Estimates, from a fitted model

Columns: ML-estimated stiffness coefficient C11 [gigapascals]; ML-estimated atomic volume Ω [Å³]
Ru<sub>0.75</sub>Co<sub>0.25</sub>S<sub>1.96</sub>, 314 14.7
LiClO<sub>3</sub> (lithium chlorate), 52 12.7
TbCoAl, 137 18.3
Tb<sub>7</sub>NiAs<sub>16</sub>, 156 21
MgSnF6, 48.1 13.5
YRu<sub>4</sub>Ti<sub>12</sub>, 200 16.7
Ti<sub>2</sub>Bi<sub>5</sub>, 92 26
Eu<sub>2</sub>Hf<sub>2</sub>O<sub>7</sub> (europium hafnate), 315 13.3
TaTiV, 177 16.7
Sc<sub>0.405</sub>Mn<sub>2.295</sub>Ga, 158 14.6
Ce0.28Sm0.72O1.75, 248 14.8
YbBi<sub>2</sub>O<sub>4</sub>, 120 16.0
V2.5Ga1.5, 244 14.2
Fe<sub>0.11</sub>Ag<sub>0.89</sub>, 125 16.8
BVO<sub>4</sub>, 122 12.0
Mo5PC2, 473 12.3
MnNbTa, 314 16.0
C<sub>3</sub>Mo<sub>5</sub>, 516 11.7
MoAuBr, 89 22
BaInFeO4 [I4/mmm], 185 14.1
CsN<sub>2</sub>, 24.6 25
MgCuCo<sub>4</sub>O<sub>8</sub>, 281 9.6
SrBr2F6, 31.7 17.9
SiS3O8, 46.9 15.0